Estimated by a model fitted to DFT

zinc-blende GaAs, Sn-on-Ga substitution with Ge occupying one Ga site as its nearest neighbour by ML-HSE06 => binding energy when E_F lies at the conduction band's bottom -0.28 eV
4H-SiC, nearest-neighbour configuration of Sn substituting for C and an extra Co atom between lattice sites by ML-estimated HSE06 => binding energy for E_F pinned at the conduction band's bottom 0.37 eV